{"formula": "orthorhombic HgCu₂Rb₄O₄", "sg": "Pbam", "xc": "ML-r²SCAN+U", "CBM effective mass [m_e]": 1.40}
{"formula": "(N2O)(SO2F2)2", "sg": "P1", "xc": "ML-r²SCAN+rVV10", "CBM effective mass [m_e]": 8.7}
{"formula": "triclinic AgO₄NH₃I", "sg": "P1̄", "xc": "ML-r²SCAN+rVV10", "CBM effective mass [m_e]": 2.9}
{"formula": "rhombohedral BaNaK₃Cl₆", "sg": "R3̄c", "xc": "ML-r²SCAN+rVV10", "CBM effective mass [m_e]": 0.48}
{"formula": "monoclinic C₂Cl₄F₂", "sg": "P2₁/c", "xc": "ML-r²SCAN", "CBM effective mass [m_e]": 4.1}
{"formula": "C17H7BrMnNO4", "sg": "P-1", "xc": "ML-r²SCAN+rVV10", "CBM effective mass [m_e]": 9.3}
{"formula": "LaRhF6", "sg": "R-3", "xc": "ML-r²SCAN", "CBM effective mass [m_e]": 3.3}
{"formula": "monoclinic Ti₃Mn₅PbRa₇O₂₄", "sg": "Cm", "xc": "ML-r²SCAN+U", "CBM effective mass [m_e]": 6.6}
{"formula": "BaSeO4", "sg": "Pmn21", "xc": "ML-r²SCAN", "CBM effective mass [m_e]": 0.57}
{"formula": "NaTbP2S6", "sg": "P-1", "xc": "ML-r²SCAN+rVV10", "CBM effective mass [m_e]": 1.23}
{"formula": "rhombohedral NiSrSe₂O₆", "sg": "R3̄", "xc": "ML-r²SCAN", "CBM effective mass [m_e]": 5.5}
{"formula": "triclinic C₁₁H₁₇Br₂N₃Zn", "sg": "P1̄", "xc": "ML-r²SCAN+rVV10", "CBM effective mass [m_e]": 7.9}